Estimated by a model fitted to DFT

SrS$_{2}$(112) with a Co$_{2}$MnGa(100) overlayer by ML-r2SCAN+rVV10 (remark: this method failed a lab check: work of separation) => work of separation 2.09 J/m²
YAlO$_{3}$(110) with a rhombohedral LaAlO$_{3}$(0001) overlayer by ML-r2SCAN+rVV10 => work of separation 4.3 J/m²
Ba$_{2}$TiSi$_{2}$O$_{8}$(110) with a CaZnF$_{4}$(101) overlayer by ML-r2SCAN+rVV10 => work of separation 1.57 J/m²
Ba$_{2}$ZnO$_{3}$(001) with a ScAl$_{3}$(100) overlayer by ML-r2SCAN+rVV10 (remark: this method failed a lab check: work of separation) => work of separation 1.3 J/m²
Fm-3m ScSe(100) on Fm-3m RbF(100) by ML-r2SCAN+rVV10 (remark: this method failed a lab check: work of separation) => work of separation 0.53 J/m²
LaOCl(001) with a MgGeAs$_{2}$(100) overlayer by ML-r2SCAN+rVV10 => work of separation 0.56 J/m²
MnPS$_{3}$(001) with a SiC(111)B [F$\bar{4}$3m] overlayer by ML-r2SCAN+rVV10 => work of separation 0.77 J/m²
Na(110) on Ga-ended Ti2GaC(0001) (211 MAX structure) by ML-r2SCAN+rVV10 (remark: this method has passed no lab check, and failed one on pairs that react) => work of separation 1.26 J/m²
R-3m Ba2PCl(10-14) on R-3m RbLaSe2(10-14) by ML-r2SCAN+rVV10 => work of separation 0.99 J/m²
VNi$_{3}$(101) with a ZrRu(110) overlayer by ML-r2SCAN+rVV10 => work of separation 4.54 J/m²
CuInS$_{2}$(110) with an YP(100) overlayer by ML-r2SCAN+rVV10 (remark: this method failed a lab check: work of separation) => work of separation 0.69 J/m²
Fd-3m Ge(110) on C2/m Al2O3(100) by ML-r2SCAN+rVV10 => work of separation 0.31 J/m²
ZrNi$_{3}$(10$\bar{1}$0) with a PtSn(10$\bar{1}$0) overlayer by ML-r2SCAN+rVV10 => work of separation 3.54 J/m²
Ca$_{4}$Bi$_{2}$O(001) with a PtSe$_{2}$(0001) overlayer by ML-r2SCAN+rVV10 (remark: this method failed a lab check: work of separation) => work of separation 0.66 J/m²
Cmcm TaB(111) on P6/mmm ThNi2(10-11) by ML-r2SCAN+rVV10 => work of separation 3.76 J/m²
Ba$_{3}$P$_{2}$O$_{8}$(0001) with a K$_{3}$P(10$\bar{1}$0) overlayer by ML-r2SCAN+rVV10 => work of separation 0.79 J/m²
Sr(001)–Mo-terminated MoB$_{2}$(0001) interface by ML-r2SCAN+rVV10 (remark: this method has passed no lab check, and failed one on pairs that react) => work of separation 1.81 J/m²
Fm-3m Au(111) on R-3 CaPdF6(01-12) by ML-r2SCAN+rVV10 (remark: this method failed a lab check: work of separation) => work of separation 0.64 J/m²
Pm-3m LaPb3(110) on R3m NiS(10-11) by ML-r2SCAN+rVV10 => work of separation 1.86 J/m²
AgMg(110)–ZnF$_{2}$(110) interface by ML-r2SCAN+rVV10 (remark: this method failed a lab check: a work of adhesion's change between two substrates) => work of separation 1.05 J/m²
NbP(001) with a Cu(110) overlayer by ML-r2SCAN+rVV10 => work of separation 3.71 J/m²
Fm-3m ScSb(100) on Pm-3m Pd3Sn(100) by ML-r2SCAN+rVV10 => work of separation 3.05 J/m²
AlSb(110) with a SiSe$_{2}$(010) overlayer by ML-r2SCAN+rVV10 => work of separation 0.21 J/m²
Na(100) with a HoTl(100) overlayer by ML-r2SCAN+rVV10 => work of separation 1.08 J/m²